junction between LaInO3 and PbZrO3, coherently strained to (001)-oriented Sr0.5Ca0.5Hf0.25Sn0.75O3; an ML model of a dielectric-dependent hybrid with spin–orbit coupling (remark: this method failed a lab check); electron barrier from LaInO3 into PbZrO3: -1.02 eV
AgNi2PtO6 (No. 146); ML-r²SCAN+U; bulk modulus: 174 GPa
ZnAlAsS (No. 29); ML-r2SCAN; r2SCAN-calculated ε_inf: 6.76
PdCoO2 (0001) (R-3m)/SiO2 (01-11) (P3_221) stack, coincidence cell 3; ML-r²SCAN+rVV10 (remark: this method failed a lab check); work per unit area to separate the interface into two free surfaces: 2.40 J/m^2
Y2MoN3 (No. 6), (310)-oriented surface; ML-LDA; E_surf: 1.72 J/m^2
film of PbF2 (111) (Fm-3m) on Ba3Nb2O8 (0001) (R-3m); ML-r²SCAN+rVV10 with HSE06 band edges; hole barrier from PbF2 into Ba3Nb2O8: -0.45 eV
Ta3S4 (I-4m2); ML-r2SCAN; mean linear CTE at 300 K: 7.4 10⁻⁶/K
NaSc(SO4)2 (No. 2); ML-HSE06; predicted E_g: 6.44 eV